compound & space group & theory & predicted band gap E_g [eV] \\
\hline
Cr1 Ni7 O16 & P-3m1 & ML-r2SCAN+U & 0.6 \\
Cr1 Ga2 Mo1 O6 & C2/c & ML-r2SCAN+U & 2.7 \\
Ca3La5Th2CoN10 & R3 & ML-DFT (r2SCAN) & 0.3 \\
Li2 Mg16 O17 & P-1 & ML-r2SCAN+U+rVV10 & 5.5 \\
CsYZnO3 & Cmcm & ML-r2SCANh & 4.5 \\
Nb1 Si1 Zr1 & Pnma & ML-DFT (r2SCAN) & 0.0 \\
Cu2 O4 S2 Sb2 Y1 & I4/mmm & ML-r2SCAN+rVV10 & 0.0 \\
ordered Ba3Zr2Mo0.5W0.5O9 & R-3m & ML-DFT (r2SCAN) & 0.0 \\